Source of all values: a machine-learned model estimating the named method's output, not calculations or measurements. Some random noise has been added.

Estimated r²SCAN puts the relaxed work of separation (cost per unit area of detaching the film, with the impurity on the more favourable face) for the Au(111)/rhenium trioxide-type ReO3(110) interface after the addition of 1.4e15 atoms/cm² of S (remark: not checked against measurements) at 0.0 J/m².
The estimated r²SCAN value of the segregation energy per atom (most stable interface position minus a position inside the semiconductor) for an interstitial Na atom at the interface that Si(001) forms with LaC2 (remark: an idealized interface) is -0.2 eV.
The best-site segregation energy obtained with estimated r²SCAN for an interstitial Mo atom at the interface between PtSi and SiGe(110) (remark: an idealized interface) is -1.85 eV.
We report the estimated r²SCAN dopant segregation energy (best interface site relative to the semiconductor interior, negative if the interface is preferred) for Sc at an interstitial site in the interfacial region of Cr3Si/Si(110) (remark: an idealized interface) as -2.5 eV.
With exchange and correlation described by estimated r²SCAN, the relaxed interfacial work of separation for TiN(001) on lithium niobate-type LiTaO3(11-20) with F at a coverage of 0.56 ML trapped beneath the film (remark: not checked against measurements) is about 0.55 J/m².
The predicted binding energy (neutral pair from neutral constituents, positive = bound) for the tungsten–oxygen complex (W_Si–O_i) in silicon-I, using estimated HSE06, is about 0.67 eV.
[estimated r2SCAN+rVV10] The work of separation for Ni(111) bonded to N-terminated ε-Fe2N-type Ta2N(11-21) with 4.9 Al atoms per square nanometre in between (remark: this method has passed no lab check, and failed one on pairs that react) is about 2.56 J/m².
The overall binding energy obtained with estimated HSE06 for the dopant-decorated vacancy ZnBeV in diamond cubic Si (Fd-3m) (remark: all defects neutral) is about 3.65 eV.
When a single N atom replacing Si at an interface site in the Au/Si(111) stack (remark: an idealized interface) is treated with estimated r²SCAN, the bulk-to-interface segregation energy is about -1.8 eV.
Applied to a substitutional As atom placed at the CoSi2-on-Si(111) interface (remark: an idealized interface), estimated r²SCAN gives the segregation energy (dopant energy at the best interface site minus that inside the semiconductor) as about -0.47 eV.
The predicted relaxed work of separation (impurity left on the energetically preferred surface) for an interface holding 7.4e14 N atoms per square centimetre between NiAl(110) and K-terminated cubic perovskite-type KMgF3(001) (remark: not checked against measurements), using estimated r²SCAN, is 0.5 J/m².
This section concerns N on O's site next to interstitial Fe in cubic Sc2O3 (Ia-3), whose binding energy E_b for neutral pair from neutral constituents (energy released on pairing) in estimated HSE06 is 4.4 eV.
As for Co on Ge's site next to interstitial F in alpha-quartz GeO2 (P3121), the pairing energy (positive = bound) for neutral pair from neutral constituents with estimated HSE06 comes out at 2.5 eV.
